Predictions of a model fitted to DFT for real and hypothetical materials (not simulated directly)

[ML-r2SCAN+rVV10, without spin-orbit coupling, averaged at 300 K, over all directions] ordered Rb₂Si₀.₂₅Ge₀.₇₅Se₃ in Pm, monoclinic: average effective mass of holes = 4.8 m_0
[ML-r2SCAN on a learned potential's paths] La10Ga3Co8Si4Ni in R-3m, Ni migration by the interstitial mechanism, path: the easiest: migration barrier = 0.80 eV
[ML-r2SCAN] Mo2B on Si(001): interface energy per unit area = 1.32 J/m²
[ML-r2SCAN and HSE06] Ca2V3Cd2PO14 in P-1: clamped-ion dielectric permittivity ε(∞) = 3.54
[ML-r2SCAN] Ni₂Co₅ in C2/m, monoclinic, (201)-oriented surface: work function Φ = 4.73 eV
[ML-r2SCAN] MnSi₃/SiO₂ gate stack (remark: a learned potential made the glass; this method failed a lab check): EWF = 4.32 eV
[ML-r2SCAN] Sm₉Lu₃ZnRu₃ in Pmm2, orthorhombic: G = 22.3 GPa
[ML-r2SCAN] C₁₂H₃₀N₂O₇ in R3, rhombohedral: clamped-ion dielectric permittivity ε(∞) = 2.29
[ML-r2SCAN with HSE06 band edges] Nb₃Os/O-terminated diamond (100) interface (remark: this method failed a lab check): n-type Schottky barrier = 3.47 eV
[ML-r2SCAN+D4] TlAg31S16 in Imm2, (100) surface: ionization potential = 5.52 eV
[ML-r2SCAN+rVV10 with HSE06 band edges] orthorhombic perovskite-structured NaTaO₃ (010)/Ce (001) interface: n-type Schottky barrier = -0.01 eV
[an ML model of the study of a defect (r2SCAN, against HSE06's band edges, with one trapped carrier's self-interaction removed)] BaLaAlHfO₆ in R3, rhombohedral, hydrogen in an interstitial position (Hᵢ) (remark: further charges may be stable): ΔEf of the defect at midgap under optimal growth conditions for its formation = 1.54 eV